{"compound": "glassy GaSe (atomic ratio Ga:Se = 20:80)", "method": "ML-DFT-HSE06", "remark": "a learned potential made the glass", "estimated energy gap excluding band tails [eV]": 1.8}
{"compound": "glassy LaSiScOx (La:Si:Sc = 47:42:11)", "method": "ML-DFT-HSE06", "remark": "a learned potential made the glass", "estimated band gap E_g including band-tail states [eV]": 5.7}
{"compound": "glassy Si–Sb–S (33 at.% Si, 8 at.% Sb and 59 at.% S)", "method": "ML-r2SCAN+D3", "remark": "a learned potential made the glass", "estimated energy gap excluding band tails [eV]": 2.5}
{"compound": "glassy Al-O-N (N/(N+O) = 0.17)", "method": "ML-DFT-r2SCAN", "remark": "a learned potential made the glass", "estimated band gap E_g including band-tail states [eV]": 3.3}